Calculated results with some random noise added

β-silicon nitride, Al-Ge pair (Al_Si–Ge_Si); approximate HSE; binding energy (positive if they attract) (Fermi level at the valence band's top): -0.06 eV
alpha-gallium nitride, As-F pair (As_N–F_N); approximate HSE; binding energy (positive if they attract) (As_N(0) + F_N(+2) → As_N–F_N(+2)): -0.07 eV
zincblende indium phosphide in #216, Mg-H pair (Mg_In–H_i); approximate HSE; binding energy (positive if they attract) (Mg_In(-1) + H_i(+1) → Mg_In–H_i(0)): 0.62 eV
ordered Hf0.5Zr0.5O2 in #7, Ta-Y pair (Ta_Hf–Y_Hf), compositionally ordered alloy; approximate HSE (remark: some electrons of Ta_Hf–Y_Hf(-5) may be the host's own; Ta_Hf–Y_Hf(-5) may not be converged; some electrons of Ta_Hf(-4) may be the host's own); binding energy (positive if they attract) (Ta_Hf(-4) + Y_Hf(-1) → Ta_Hf–Y_Hf(-5)): -0.42 eV
monoclinic ZrO2 in P21/c, N on O's site next to a vacancy of O; approximate HSE (remark: N_O–v_O(+6) may not be converged); binding energy (positive if they attract) (N_O(+4) + v_O(+2) → N_O–v_O(+6)): -0.72 eV
α-SnO in P4/nmm, N on O's site next to interstitial H; approximate HSE; binding energy (positive if they attract) (N_O(-1) + H_i(+1) → N_O–H_i(0)): 0.74 eV
β-gallium oxide, Ca-H pair (Ca_Ga–H_i); approximate HSE; binding energy (positive if they attract) (Ca_Ga(-1) + H_i(+1) → Ca_Ga–H_i(0)): 0.81 eV
θ-Al2O3 in C2/m, F on O's site next to N on O's site; approximate HSE; binding energy (positive if they attract) (F_O(-1) + N_O(-1) → F_O–N_O(-2)): -0.21 eV
wurtzite zinc oxide in #186, F-N pair (F_O–N_O); approximate HSE (remark: F_O–N_O(+5) has rearranged away from the named sites; F_O–N_O(+5) may not be converged; the host may rearrange around N_O(+3)); binding energy (positive if they attract) (F_O(+1) + N_O(+3) + h⁺ → F_O–N_O(+5)): -1.48 eV
monoclinic HfO2 in P21/c, S on O's site next to interstitial H; approximate HSE (remark: a level of S_O–H_i may be missing); binding energy (positive if they attract) (S_O(0) + H_i(-1) → S_O–H_i(-1)): -0.02 eV
4H-silicon carbide, S-S pair (S_C–S_C); approximate HSE; binding energy (positive if they attract) (S_C(0) + S_C(0) → S_C–S_C(0)): -0.18 eV
α-quartz GeO2 in P3121, Hf on Ge's site next to Hf on Ge's site; approximate HSE; binding energy (positive if they attract) (Hf_Ge(0) + Hf_Ge(0) → Hf_Ge–Hf_Ge(0)): -0.12 eV
diamond cubic silicon, As-Sb pair (As_Si–Sb_Si); approximate HSE; binding energy (positive if they attract) (As_Si(+1) + Sb_Si(+1) → As_Si–Sb_Si(+2)): -1.06 eV
hexagonal La2O3 in P-3m1, Y on La's site next to a vacancy of O; approximate HSE; binding energy (positive if they attract) (between neutral defects): 0.32 eV
alpha-quartz silica, C-Cu pair (C_Si–Cu_i); approximate HSE (remark: the host may rearrange around C_Si–Cu_i(-1); C_Si–Cu_i can rearrange into a lower defect; the host may rearrange around Cu_i(-1)); binding energy (positive if they attract) (C_Si(0) + Cu_i(-1) → C_Si–Cu_i(-1)): 1.82 eV
h-boron nitride, Mg-vacancy pair (Mg_B–v_N); approximate HSE; binding energy (positive if they attract) (Mg_B(0) + v_N(+1) → Mg_B–v_N(+1)): 3.41 eV
ZnTe (zinc telluride) in #216, P-vacancy pair (P_Te–v_Zn); approximate HSE (remark: P_Te–v_Zn can rearrange into a lower defect); binding energy (positive if they attract) (P_Te(-1) + v_Zn(-1) → P_Te–v_Zn(-2)): -0.15 eV
2H-tungsten diselenide, N-vacancy pair (N_Se–v_Se); approximate HSE (remark: N_Se–v_Se(-2) has its parts in two layers); binding energy (positive if they attract) (Fermi level at the conduction band's bottom): 0.1 eV
gallium antimonide-I, H-H pair (H_i–H_i); approximate HSE; binding energy (positive if they attract) (between neutral defects): 2.01 eV
2H-aluminum nitride, Zr-vacancy pair (Zr_Al–v_Al); approximate HSE (remark: v_Al can rearrange into a lower defect); binding energy (positive if they attract) (Zr_Al(+1) + v_Al(-1) → Zr_Al–v_Al(0)): 1.39 eV
diamond-cubic germanium, Bi-vacancy pair (Bi_Ge–v_Ge); approximate HSE; binding energy (positive if they attract) (Bi_Ge(+1) + v_Ge(-1) → Bi_Ge–v_Ge(0)): 0.86 eV
zincblende gallium phosphide, N-H pair (N_P–H_i); approximate HSE; binding energy (positive if they attract) (between neutral defects): 1.35 eV
zincblende Si0.5Ge0.5, Sb-H pair (Sb_Si–H_i), compositionally ordered alloy; approximate HSE (remark: Sb_Si–H_i can rearrange into a lower defect); binding energy (positive if they attract) (Fermi level at the valence band's top): -0.57 eV
cubic diamond (carbon), As-H pair (As_C–H_i); approximate HSE (remark: As_C–H_i(+2) is lower with its parts further apart); binding energy (positive if they attract) (As_C(+1) + H_i(+1) → As_C–H_i(+2)): -1.33 eV
cubic indium oxide, Ge-Si pair (Ge_In–Si_In); approximate HSE; binding energy (positive if they attract) (Fermi level at mid-gap): 0.05 eV
InGaZnO4 (IGZO) in #10, Al-vacancy pair (Al_Ga–v_Zn), compositionally ordered alloy; approximate HSE (remark: the host may rearrange around Al_Ga–v_Zn(+1); a lower state of Al_Ga–v_Zn(+1) may be missing; Al_Ga–v_Zn can rearrange into a lower defect; the host may rearrange around v_Zn(+1); a lower state of v_Zn(+1) may be missing); binding energy (positive if they attract) (Al_Ga(0) + v_Zn(+1) → Al_Ga–v_Zn(+1)): 0.15 eV
cubic yttrium oxide, Al-O pair (Al_Y–O_i); approximate HSE; binding energy (positive if they attract) (between neutral defects): 0.77 eV
B3 aluminum arsenide, Be-vacancy pair (Be_Al–v_As); approximate HSE (remark: the host may rearrange around Be_Al–v_As(-2)); binding energy (positive if they attract) (Be_Al(-1) + v_As(-1) → Be_Al–v_As(-2)): 0 eV
cubic Sc2O3 in Ia-3, Mg on Sc's site next to interstitial H; approximate HSE; binding energy (positive if they attract) (between neutral defects): 5.31 eV
HfSiO4 (hafnium silicate) in #141, F-F pair (F_O–F_O); approximate HSE; binding energy (positive if they attract) (F_O(+1) + F_O(+1) → F_O–F_O(+2)): -0.25 eV